Neural-network predictions (not first-principles results)

KH2PO4·H2O (P21/c) | ML-HSE | estimated E_gap 7.31 eV
SiAg3As12At3O20 (P6/mmm) | ML-HSE | estimated E_gap 2.66 eV
EuCrP2O8 (C2/c) | ML-HSE | estimated E_gap 0.65 eV
Ge14H6CuN7S3 (Cm) | ML-HSE | estimated E_gap 1.59 eV
LaNiBi2O6 (Pc) | ML-HSE | estimated E_gap 0.87 eV
Sn2Ba5O9 (C2) | ML-HSE | estimated E_gap 4.33 eV
RbBiCr2O8 (Pnna) | ML-HSE | estimated E_gap 3.43 eV
Al2Sr3As4 (Pnma) | ML-HSEsol | estimated E_gap 1.76 eV
Sn2Si4Sb (P-3m1) | ML-HSE | estimated E_gap 0.04 eV
Pb2Cs2Se3 (C2/c) | ML-DD-RSH-CAM with spin-orbit coupling | estimated E_gap 1.78 eV
HgCd15Zn2Te6Se12 (P1) | ML-G0W0 with spin-orbit coupling | estimated E_gap 1.39 eV
ZrRhAlO5 (P21/c) | ML-DD-RSH-CAM with spin-orbit coupling | estimated E_gap 4.35 eV
PuH2P2O6 (P-3m1) | ML-HSE | estimated E_gap 3.35 eV
SmAgUO5 (R3m) | ML-HSE (remark: 4f levels left out) | estimated E_gap 3.07 eV
BiAs2O6 (Cmcm) | ML-HSE | estimated E_gap 0.00 eV
In4ZnP4Se (R3m) | ML-HSE | estimated E_gap 1.37 eV